| crystal | theory | electron injection barrier [eV] |
|---|---|---|
| NiAl(110)/Sr-terminated SrSnO3(010) (orthorhombic perovskite type) interface | ML-r2SCAN+rVV10 with HSE06 band edges | 0.04 |
| Co(0001)/YTaO4(010) (M′-fergusonite type) interface | ML-r2SCAN+rVV10 with HSE06 band edges | 1.20 |
| Rh(111) on Ga2O3(100) (β-gallia structure) | ML-r2SCAN+rVV10 with HSE06 band edges | 0.79 |
| TiN(001)/Zr-terminated CaZrO3(010) (orthorhombic perovskite type) interface | ML-r2SCAN+rVV10 with HSE06 band edges | 1.41 |
| Ag(111) on GaPO4(01−12) (berlinite structure) | ML-r2SCAN+rVV10 with HSE06 band edges | 2.51 |
| AgMg(110)/K-terminated KMgF3(001) (cubic perovskite type) interface | ML-r2SCAN+rVV10 with HSE06 band edges | 3.48 |
| Ir(111)/Sc2Si2O7(110) (thortveitite type) interface | ML-r2SCAN+rVV10 with HSE06 band edges | 2.47 |
| Pd(111) on MgO(110) (rock salt structure) | ML-r2SCAN+rVV10 with HSE06 band edges | 3.62 |
| Pd(001)/LaInO3(001) (orthorhombic perovskite type) interface | ML-r2SCAN+rVV10 with HSE06 band edges | 2.07 |
| Ni(001)/Li3PO4(110) (lithiophosphate type) interface | ML-r2SCAN+rVV10 with HSE06 band edges | 4.45 |
| Au(111) on ThO2(111) (fluorite structure) | ML-r2SCAN+rVV10 with HSE06 band edges | 3.35 |
| CuZn(110)/BaO-terminated BaTiO3(001) (cubic perovskite type) interface | ML-r2SCAN+rVV10 with HSE06 band edges | 1.48 |
| Re(0001) on YOF(0001) (rhombohedral oxyfluoride structure) | ML-r2SCAN+rVV10 with HSE06 band edges | 2.97 |
| RuAl(110)/La-terminated La2SiO5(010) (X1 oxyorthosilicate type) interface | ML-r2SCAN+rVV10 with HSE06 band edges | 2.38 |
| Tl(0001)/YF3(111) (β-YF3 type) interface | ML-r2SCAN+rVV10 with HSE06 band edges | 3.65 |
| Pb(001)/C(111) (diamond structure) interface | ML-r2SCAN+rVV10 with HSE06 band edges | 3.78 |